Estimates, from a fitted model

Table. ML-estimated θ_D [K].
Be3As2, 495
EuGe2 (europium digermanide), 237
Fm-3m P0.6Sc0.4, 490
Ir0.9Ta0.84S0.5Se0.5, 247
LaPRu0.04Pt0.96, 258
Au0.15Pt0.85, 230
F-43m VI, 166
I-43d Sc2C3, 729